Estimated by a model fitted to DFT

Compound & Functional & Remark & Result \\
\hline
ferroelectric orthorhombic HfO$_2$(100) with a monoclinic NbAs$_2$(20$\bar{1}$) overlayer & ML-r²SCAN+rVV10 & this method failed a lab check: work of separation & separation work 1.02 J/m^2 \\
tetragonal ZnF$_2$(100) with a cubic HfC(100) overlayer & ML-r²SCAN+rVV10 & this method failed a lab check: work of separation & separation work 1.29 J/m^2 \\
Cmmm Ta5B6(010) on Pmn21 Te2SO7(010) & ML-r²SCAN+rVV10 & this method failed a lab check: work of separation & separation work 0.87 J/m^2 \\
Pm-3m HfRu(110) on R-3c FeBO3(0001) & ML-r²SCAN+rVV10 & this method failed a lab check: work of separation & separation work 2.71 J/m^2 \\
hexagonal Ru(0001) with a cubic LiZn(110) overlayer & ML-r²SCAN+rVV10 & - & separation work 3.62 J/m^2 \\
cubic ZrN(100) with a L21 Co$_2$FeAl(100) overlayer & ML-r²SCAN+rVV10 & - & separation work 2.72 J/m^2 \\
TiSi$_2$(010) (Fddd) with a hexagonal Co(0001) overlayer & ML-r²SCAN+rVV10 & - & separation work 3.89 J/m^2 \\
cubic YbHg(110) with a bcc V(100) overlayer & ML-r²SCAN+rVV10 & - & separation work 2.48 J/m^2 \\
hexagonal ZnO(11$\bar{2}$0) with a cubic Co$_2$MnSi(110) overlayer & ML-r²SCAN+rVV10 & this method failed a lab check: work of separation & separation work 1.58 J/m^2 \\
hexagonal V$_2$AlC(0001) with an orthorhombic BaPd(111) overlayer & ML-r²SCAN+rVV10 & - & separation work 2.39 J/m^2 \\
hexagonal Li$_3$P(10$\bar{1}$0) with a cubic ErSb(100) overlayer & ML-r²SCAN+rVV10 & this method failed a lab check: work of separation & separation work 0.63 J/m^2 \\
orthorhombic CrSBr(001) with a cubic Rb$_2$SnCl$_6$(100) overlayer & ML-r²SCAN+rVV10 & - & separation work 0.16 J/m^2 \\
hexagonal PdTe(0001) with a C49 ZrSi$_2$(001) overlayer & ML-r²SCAN+rVV10 & - & separation work 2.63 J/m^2 \\
rutile CoF$_2$(100) with a hexagonal TiB$_2$(0001) overlayer & ML-r²SCAN+rVV10 & this method failed a lab check: work of separation & separation work 3.46 J/m^2 \\
monoclinic Pd$_5$B$_2$(201) with an orthorhombic Ni$_3$B(010) overlayer & ML-r²SCAN+rVV10 & - & separation work 4.32 J/m^2 \\
orthorhombic Zr$_2$Se(100) with an orthorhombic Nb$_3$B$_4$(101) overlayer & ML-r²SCAN+rVV10 & - & separation work 2.44 J/m^2 \\
cubic C(110) with a cubic LaRh$_2$(110) overlayer & ML-r²SCAN+rVV10 & this method failed a lab check: work of separation & separation work 4.01 J/m^2 \\
Pm-3m HoRh(110) on Fdd2 Y3Ge5(010) & ML-r²SCAN+rVV10 & - & separation work 2.24 J/m^2 \\
Sr(111) on top of Ga$_2$O$_3$(010) (β-gallia type) & ML-r²SCAN+rVV10 & this method failed a lab check: a work of adhesion's change between two substrates & ideal work of separation (W$_{sep}$) 2.95 J/m^2 \\
Pnma Pt3Ge2(100) on Pnma HfSi(001) & ML-r²SCAN+rVV10 & - & separation work 3.76 J/m^2 \\
Cd(0001) on top of Si-terminated X1 oxyorthosilicate-type La$_2$SiO$_5$(010) & ML-r²SCAN+rVV10 & this method failed a lab check: a work of adhesion's change between two substrates & ideal work of separation (W$_{sep}$) 0.43 J/m^2 \\
hexagonal SrAg$_5$(0001) with a L12 NbIr$_3$(111) overlayer & ML-r²SCAN+rVV10 & - & separation work 3.15 J/m^2 \\
cubic CdS(110) with an orthorhombic Y$_3$TaO$_7$(100) overlayer & ML-r²SCAN+rVV10 & - & separation work 0.86 J/m^2 \\
Pmn21 WTe2(001) on P63/mmc Pt2Si3(0001) & ML-r²SCAN+rVV10 & - & separation work 0.8 J/m^2 \\